# Properties predicted by machine learning for materials that may not exist (not simulated directly)

BaY2CoO5 (space group Cmc21) by ML-PBEsol+U (remark: without LO-TO splitting) -> top zone-centre optical mode 616 1/cm
Cr4Sr3O9 (space group P-1), neutral Cr vacancy, μ_Cr at the Cr-rich limit by ML-r2SCAN meta-GGA -> ΔEf 4.96 eV
Nb3Au/ZnO (000-1) interface by ML-r2SCAN with HSE06 band edges (remark: this method failed a lab check) -> electron barrier height 0.19 eV
amorphous Al82Ta14Ge4 oxide by ML-r2SCAN meta-GGA (remark: a learned potential made the glass) -> per-atom formation energy -3.05 eV atom⁻¹
C7H13N3 (space group P-1) by ML-r2SCAN+rVV10 -> estimated energy gap 4.21 eV
Na2Cu2NpTe4 (space group P-1) by ML-r2SCAN+rVV10 -> compression modulus 30.6 GPa
Ti5Sc7LaN12O2 (space group Pmmn), neutral O vacancy, μ_O at the O-rich limit by ML-r2SCAN meta-GGA -> ΔEf 5.76 eV
cubic GaN (110) deposited on cubic NaBr (100) by ML-r2SCAN+rVV10 with HSE06 band edges -> VBM of the film relative to the substrate 1.21 eV
ZrRh3/β-Ga2O3 (-201) interface by ML-r2SCAN with HSE06 band edges (remark: this method failed a lab check) -> electron barrier height 0.07 eV
SiC (space group F-43m), substitutional B impurity at the Si site by ML-DD-RSH-CAM (remark: further charges may be stable) -> (-1/0) CTL above the VBM 0.40 eV
cubic NaCl (100) deposited on rhombohedral B6As (0001) by ML-r2SCAN+rVV10 with HSE06 band edges -> VBM of the film relative to the substrate -2.60 eV
Mo4Cu3ZnTi8 (space group P1) by ML-r2SCAN meta-GGA -> plasma frequency ωp 2.74 eV
monoclinic InGa3N4 (010) [wurtzite (11-20)] deposited on monoclinic YNbO4 (010) by ML-r2SCAN+rVV10 with HSE06 band edges -> VBM of the film relative to the substrate 2.13 eV
Sn2Sc2O5 (space group Pc), neutral O vacancy, μ_O at the O-rich limit by ML-r2SCAN meta-GGA -> ΔEf 4.94 eV
amorphous Te oxynitride with 34% N by ML-r2SCAN meta-GGA (remark: a learned potential made the glass) -> static dielectric constant ε0 22.8
Tc3K6I2Br12Cl4 (space group I4/mmm) by ML-r2SCAN+rVV10 -> mh* 2.42 m_0
Fr3BO3(10-2) slab (space group P21/c) by ML-r2SCAN meta-GGA -> specific surface energy 0.20 J/m2
NaPaO3 (space group R-3c) by ML-r2SCAN meta-GGA -> modulus of rigidity 53 GPa
SnZnTi4N2(10-10) slab (space group P-6m2) by ML-r2SCAN meta-GGA -> workfunction 3.68 eV
amorphous Sr81Ti19 oxide by ML-r2SCAN+rVV10 (remark: a learned potential made the glass) -> Young's modulus of elasticity 57 GPa
SnAl2BeN4 (space group I-42m) by ML-r2SCAN meta-GGA (remark: without LO-TO splitting) -> top zone-centre optical mode 772 1/cm
WMg2O5 (space group P-1) by ML-PBE0 -> static k value 12.1
Ga8Pd3Y3 (space group Immm) by ML-r2SCAN meta-GGA -> compression modulus 102 GPa
InxGa1−xAs (x = 0.5625)/In0.4375Al0.4375Ga0.125As heterojunction grown on AlAs0.25P0.75(001) by ML-HSE06 + spin-orbit coupling (remark: this method failed a lab check) -> CBM of the second layer relative to the first layer 0.33 eV